Learned estimates of DFT results.

ML-HSE06+D3 run on SbAsOF8 (space group P21/c) finished: ΔHf = -2.16 eV per atom
ML-r2SCAN meta-GGA run on MgTi2P2RuO13 (space group P1) finished: ΔHf = -2.40 eV per atom